1. YNi4In2 (102) surface (Pnma, No. 62): ML-r2SCAN surface energy 1.44 J/m²
2. Ga2SiS (102) surface (I-42d, No. 122): ML-r2SCAN surface energy 0.79 J/m²
3. Y2CrTa7 (01-11) surface (P321, No. 150): ML-r2SCAN surface energy 1.99 J/m²
4. vanadium disilicide (VSi2) (P6_422, No. 181), (11-20) surface: ML-PBEsol surface energy 2.39 J/m²
5. Na8Ga7AlO16 (11-20) surface (R-3m, No. 166): ML-r2SCAN surface energy 1.10 J/m²
6. BeAlAsTe (Pmn21), (122) surface: ML-r2SCAN+rVV10 surface energy 0.71 J/m²
7. Ti2Be3Ge (11-22) surface (P6_3/mmc, No. 194): ML-r2SCAN surface energy 2.16 J/m²
8. LiLa3Co4Cu2Ge3 (100) surface (I4_1md, No. 109): ML-PBEsol surface energy 1.28 J/m²
9. Ba2Li2HfSe5 (100) surface (C2/m, No. 12): ML-r2SCAN+rVV10 surface energy 0.57 J/m²
10. WGaAl (01-12) surface (R-3m, No. 166): ML-r2SCAN surface energy 1.82 J/m²
11. UAm6O12 (3-1-21) surface (R-3, No. 148): ML-r2SCAN surface energy 0.95 J/m²
12. Sc3Ga3Si3Sb2O18 (001) surface (Pnna, No. 52): ML-r2SCAN surface energy 0.94 J/m²
13. Sc4SiTe3 (100) surface (P2/c, No. 13): ML-r2SCAN surface energy 0.50 J/m²
14. ZrSeF2 (101) surface (Pmma, No. 51): ML-r2SCAN surface energy 0.34 J/m²
15. Cu6ZnIn (10-11) surface (P-6m2, No. 187): ML-r2SCAN surface energy 1.34 J/m²
16. sodium trichloromercurate (NaHgCl3) (R3c, No. 161), (01-12) surface: ML-r2SCAN+rVV10 surface energy 0.26 J/m²
17. Ta2Pd9Cu (212) surface (P4/mmm, No. 123): ML-r2SCAN+D4 surface energy 2.05 J/m²
18. silver indium telluride (AgInTe2) (I4/mcm, No. 140), (100) surface: ML-r2SCAN surface energy 0.20 J/m²
19. zinc molybdate (ZnMoO4) (C2/m, No. 12), (001) surface: ML-r2SCAN surface energy 0.33 J/m²
20. Sc2FeRh9 (113) surface (P4/mmm, No. 123): ML-r2SCAN surface energy 2.18 J/m²
21. V6Rh5Ir (C2/m), (001) surface: ML-r2SCAN surface energy 2.62 J/m²
22. Sn2VO6 (101) surface (P4_2/mnm, No. 136): ML-r2SCAN surface energy 1.21 J/m²
23. Al2Fe2NiIrRh2 (010) surface (Imm2, No. 44): ML-r2SCAN surface energy 2.15 J/m²
24. HgTlAs (0001) surface (R3m, No. 160): ML-r2SCAN+rVV10 surface energy 0.28 J/m²
25. SmIrSe3 (Pnma), (101) surface: ML-r2SCAN surface energy 0.72 J/m²
26. KIn4Ga3 (P4/mmm), (112) surface: ML-r2SCAN surface energy 0.52 J/m²
27. Zn2BeO3 (Imm2), (312) surface: ML-r2SCAN+rVV10 surface energy 1.39 J/m²
28. MgTi3Mo28 (001) surface (Pmmm, No. 47): ML-PBEsol surface energy 2.41 J/m²
29. Zn3MgS4 (001) surface (I-42m, No. 121): ML-r2SCAN surface energy 0.76 J/m²
30. Ag2MgHg3In2S8 (P-4), (001) surface: ML-r2SCAN+rVV10 surface energy 0.44 J/m²
31. aluminum phosphate (AlPO4) (P3_121, No. 152), (11-24) surface: ML-r2SCAN surface energy 1.16 J/m²
32. BaSr2AgSn2 (113) surface (P-42m, No. 111): ML-r2SCAN surface energy 0.54 J/m²